At the ML model of a dielectric-dependent hybrid + SOC level, a K0.5Ag0.5SbO3/potassium tantalate heterostructure, pseudomorphic on CaSnO3(001) (remark: this method failed a lab check) shows a hole barrier from the first layer into the second of 0.66 eV.
At the ML-HSE06 + SOC level, a Si0.0625Ge0.9375/Si0.15625Ge0.84375 heterostructure, pseudomorphic on Si(110) (remark: this method failed a lab check) shows an electron barrier from the first layer into the second of -0.02 eV.
At the ML-DFT-HSE06 level, an aluminum vacancy in ordered AgAlTe1.5Se0.5 in C2 (remark: further charges may be stable) shows a transition level above valence band (0/-1) of 0.52 eV.
At the ML-DFT-r2SCAN level, K2O7Si2Sr2 in P-31m shows a bulk modulus of 80 GPa.